Crystal; Space group; Theory; ΔEf [eV/atom]
CsRb2V3P6O24; P-1; ML-r2SCAN; -2.46
ZnAuSn2; Pmmn; ML-r2SCAN; -0.03